{"compound": "orthorhombic Ag₂PdBa₅O", "space_group": "Cmc2₁", "method": "ML-r2SCAN meta-GGA", "cohesive energy E_c [eV per atom]": 3.34}
{"compound": "triclinic C₇H₁₁BrO₅", "space_group": "P1̄", "method": "ML-HSE06 hybrid DFT", "estimated fundamental gap including spin–orbit effects [eV]": 5.49}
{"compound": "monoclinic FeY₄Ba₃Se₃N₅", "space_group": "C2/c", "system": "300 K", "method": "ML-r2SCAN meta-GGA", "lattice contribution to the thermal diffusivity [mm²/s]": 1.47}
{"compound": "orthorhombic AlScCdS₄", "space_group": "Imma", "method": "ML-r2SCAN meta-GGA", "dimensionless Fröhlich coupling strength for electrons": 0.93}
{"compound": "orthorhombic hafnium(IV) telluride (1 0 0) surface", "space_group": "Pnma", "method": "ML-r2SCAN meta-GGA", "tensile surface stress τ averaged over in-plane directions [N/m]": 0.18}
{"compound": "trigonal Ni₅Sc₃GeP₄S", "space_group": "P3₁21", "method": "ML-r2SCAN meta-GGA", "bulk modulus divided by modulus of rigidity": 2.08}
{"compound": "tetragonal InAuSiSe₄", "space_group": "I4̄", "method": "ML-r2SCAN meta-GGA", "vibrational Helmholtz free energy at 600 K [meV atom⁻¹]": -194}
{"compound": "monoclinic Zn₂Si₂AsP₃", "space_group": "C2", "system": "300 K", "method": "ML-r2SCAN meta-GGA", "Wigner coherence term as a percentage of total κ_L": 0.2}